Machine-learning estimates, not calculations

orthorhombic HfGe2 (021)/cubic GaAs (110) junction by surrogate r2SCAN+rVV10 (remark: this method failed a lab check: work of separation) => work of separation 0.85 J/m²
C2/m CuAl(10-1) on Fddd RuAl2(001) by surrogate r2SCAN+rVV10 (remark: this method failed a lab check: work of separation) => work of separation 2.86 J/m²
cubic HoAs (100)/tetragonal K2MgH4 (001) junction by surrogate r2SCAN+rVV10 (remark: this method failed a lab check: work of separation) => work of separation 0.64 J/m²
tetragonal Sr2Nb5O9 (001)/cubic GaP (110) junction by surrogate r2SCAN+rVV10 (remark: this method failed a lab check: work of separation) => work of separation 0.91 J/m²
Pd(111) on NiGe(210) (MnP structure) by surrogate r2SCAN+rVV10 (remark: this method has passed no lab check, and failed one on pairs that react) => work of separation 3.4 J/m²
Mg (0001) on a BaO-ended cubic perovskite-type BaTiO3 (001) substrate by surrogate r2SCAN+rVV10 (remark: this method failed a lab check: a work of adhesion's change between two substrates) => work of separation 0.43 J/m²
tetragonal WSi2 (101)/rhombohedral MgPdF6 (0001) junction by surrogate r2SCAN+rVV10 (remark: this method failed a lab check: work of separation) => work of separation 4.4 J/m²
tetragonal Ti5Si4 (100)/hexagonal Tl (10-11) junction by surrogate r2SCAN+rVV10 => work of separation 1.8 J/m²
orthorhombic CuTe (001)/monoclinic MnPS3 (001) junction by surrogate r2SCAN+rVV10 (remark: this method failed a lab check: work of separation) => work of separation 0.25 J/m²
rhombohedral Ti5Al2C3 (0001)/rhombohedral LaAlO3 (0001) junction by surrogate r2SCAN+rVV10 (remark: this method failed a lab check: work of separation) => work of separation 2 J/m²
rhombohedral Ge4As2Te7 (0001)/cubic NaBr (110) junction by surrogate r2SCAN+rVV10 => work of separation 0.21 J/m²
cubic Co (100)/monoclinic TaAs2 (10-1) junction by surrogate r2SCAN+rVV10 => work of separation 2.62 J/m²
Im-3m Li(100) on Fm-3m LuS(100) by surrogate r2SCAN+rVV10 => work of separation 0.88 J/m²
trigonal Ta2N (11-2-1)/tetragonal CoSn2 (110) junction by surrogate r2SCAN+rVV10 => work of separation 2.52 J/m²
cubic NbRh3 (100)/orthorhombic ScSi (001) junction by surrogate r2SCAN+rVV10 => work of separation 4.36 J/m²
cubic RuAl (110)/monoclinic Al2O3 (100) junction by surrogate r2SCAN+rVV10 (remark: this method failed a lab check: work of separation) => work of separation 0.85 J/m²